Formula; Symmetry; System; Functional; Remark; Result
P63mc CdSe(10-10) on R-3m SmSI(0001); -; -; ML-r2SCAN+rVV10; this method failed a lab check; work of separation 0.17 J m⁻²
Ti3ZrSr4Ge4O20; P-1; -; ML-r2SCAN; -; κL (avg., isotopically pure, 300 K, r2SCAN-BTE) 2.90 W/mK
La2YBi3; P-3m1; -; ML-r2SCAN+rVV10; -; predicted Eg 0.00 eV
amorphous Hf71Ca18Ta11 oxynitride with 47% N; -; -; ML-r2SCAN+rVV10; a learned potential made the glass; formation energy per atom -2.65 eV atom⁻¹
AgFeO4; P-1; at 300 K; ML-r2SCAN+U; -; isotopically pure lattice thermal conductivity 5.6 W/mK
TcMgYBO6; I-43m; -; ML-r2SCAN; -; ΔEf -2.69 eV atom⁻¹
(121) TaAsO4 surface; Pnna; -; ML-r2SCAN; -; specific surface energy 0.73 J m⁻²
CaSi2/β-Ga2O3 (001) contact; -; -; ML-r2SCAN; -; interface energy E_int -2.53 J m⁻²
amorphous 62Al2O3-24Y2O3-14B2O3 (mol%); -; -; ML-r2SCAN+rVV10; a learned potential made the glass; formation energy per atom -3.30 eV atom⁻¹
F-43m SiC(110) on Pnma Sb2Se3(100); -; -; ML-r2SCAN+rVV10 with HSE06 band edges; -; valence-band offset (SiC minus Sb2Se3) -0.78 eV
V2AuNi; P4/mmm; -; ML-r2SCAN; -; B0 167 GPa
C8H5NiS3Se2; P21; -; ML-r2SCAN+rVV10; -; hole effective mass 5.7 m₀
S6O18; R-3; -; ML-r2SCAN; -; total (electronic + ionic) dielectric constant 4.62
WNa2Se4; Fd-3m; -; ML-HSE06; -; ΔEf -0.73 eV atom⁻¹
PdBi2Sn2Mg3; Pmmn; -; ML-r2SCAN+rVV10; -; B0 55 GPa
Bi3NaS5; C2/c; -; ML-r2SCAN; -; optical dielectric constant calculated with r2SCAN 10.3